Output of a DFT surrogate for materials that may not exist.

Task: estimate the ML-r2SCAN result for rhombohedral Sr6ScAlB6O18 [R-3].
Answer: ε(0) 10.1

Task: estimate the ML-r2SCAN with HSE06's shift result for amorphous Al58Zn25Hf17 oxide (remark: a learned potential made the glass; this method failed a lab check).
Answer: estimated Tauc band gap 4.84 eV